Provenance: each value below was estimated by a machine-learned model emulating the named method, and none was calculated or measured. Some random noise has been added.

Property: relaxed separation energy per unit area; system: the Ag(111)/WB(112) interface with zirconium at an areal density of 10.4 nm^-2 (remark: this method has passed no lab check, and failed one on pairs that react); surrogate r2SCAN+rVV10 value: about 3.0 J m-2.
For WSi₂(101) coated with Ga(010), with 6.2 atoms of fluorine per square nanometre at the boundary (remark: this method has passed no lab check, and failed one on pairs that react), surrogate r2SCAN+rVV10 gives the relaxed separation energy per unit area as 1.5 J m-2.
Within the surrogate r2SCAN+rVV10 approximation, the interfacial work of separation for the Ag(001)-on-HfGeO₄(001) interface carrying 1.4e15 chlorine atoms per square centimetre (remark: this method failed a lab check: a work of adhesion's change between two substrates) takes the value about 0.3 J m-2.
Checked the surrogate r2SCAN+rVV10 relaxed work of adhesion for Ag(111) bonded to Si-terminated V₃Si(111) with an amount of fluorine equivalent to 1/3 ML in between (remark: this method has passed no lab check, and failed one on pairs that react) and got 0.9 J m-2.
The surrogate r2SCAN+rVV10 value of the relaxed work of separation for Os(0001) deposited over 11.4 carbon atoms per square nanometre on β-gallia-type Ga₂O₃(100) (remark: this method failed a lab check: a work of adhesion's change between two substrates) is 0.64 J m-2.
The relaxed work of separation obtained with surrogate r²SCAN for the Cr(110)-on-Pb-terminated PbTiO₃(100) interface carrying 6.1 atoms/nm² of nitrogen (remark: not checked against measurements) is about 0.6 J m-2.
Here the relaxed work of adhesion for an overlayer of Ag(111) on baddeleyite-type HfO₂(001) with an amount of titanium equivalent to 1/4 ML at the buried interface (remark: not checked against measurements) is given by surrogate r²SCAN as 1.0 J m-2.
The short answer is that the surrogate r²SCAN relaxed separation energy per unit area for the Ni(111)/WO₃(010) boundary decorated with 13.5 atoms/nm² of fluorine (remark: not checked against measurements) is about 0.07 J m-2.
